{"formula": "AlMnCu6", "sg": "P4/mmm", "xc": "ML-DFT (r2SCAN)", "daylight through a 10 nm film [%]": 35}
{"formula": "Y4Te7", "sg": "P-42m", "xc": "ML-r2SCAN+rVV10", "daylight through a 10 nm film [%]": 59}